Compound; Space group; Functional; G-modulus [GPa]
tetragonal Au3Dy2In2Si8Ti4; I4/mmm, No. 139; ML-r²SCAN; 64
rhombohedral Ba4Ta2V2Zr; R-3m, No. 166; ML-r²SCAN; 10.0